# Machine-learning estimates for real and hypothetical materials (not calculations)

ML-r²SCAN+U run on Ba2FeTaO6 [Immm] finished: estimated band gap including spin-orbit coupling = 2.3 eV
ML-DFT (r2SCAN) run on CaHf3N4 [Pm-3m], neutral N-site vacancy finished: total magnetic moment change ΔM upon vacancy formation = 0.00 μ_B